Q: What does ML-r2SCAN+rVV10 give for the cubic zinc telluride (110)/tetragonal magnesium antimonate (001) interface (remark: this method failed a lab check)?
A: The work of separation W_sep is 1.03 J/m².

Task: estimate the ML-r2SCAN+rVV10 result for P2/c InNbO4(010) on P4/ncc Sr3SiO5(110) (remark: this method failed a lab check).
Answer: work of separation W_sep 1.31 J/m²

Task: estimate the ML-r2SCAN+rVV10 result for the tetragonal zinc fluoride (110)/tetragonal AlGaAs₂(112) [zincblende (110)] interface (remark: this method failed a lab check).
Answer: work of separation W_sep 1.01 J/m²

Task: estimate the ML-r2SCAN+rVV10 result for the tetragonal neodymium oxychloride (001)/monoclinic lanthanum oxyorthosilicate (010) interface (remark: this method failed a lab check).
Answer: work of separation W_sep 0.62 J/m²

Task: estimate the ML-r2SCAN+rVV10 result for the rhombohedral CuRhO₂(10-14)/rhombohedral aluminum fluoride (01-12) interface, lattice match 2 (remark: this method failed a lab check).
Answer: work of separation W_sep 0.94 J/m²

Q: What does ML-r2SCAN+rVV10 give for the cubic platinum(111)/cubic magnesium oxide (100) interface, lattice match 2 (remark: this method failed a lab check)?
A: The work of separation W_sep is 0.99 J/m².

Task: estimate the ML-r2SCAN+rVV10 result for the cubic magnesium germanide (110)/cubic lithium telluride (110) interface, lattice match 2 (remark: this method failed a lab check).
Answer: work of separation W_sep 1.00 J/m²

Task: estimate the ML-r2SCAN+rVV10 result for the cubic cobalt monosilicide (100)/orthorhombic neodymium orthoborate (100) interface (remark: this method failed a lab check).
Answer: work of separation W_sep 1.19 J/m²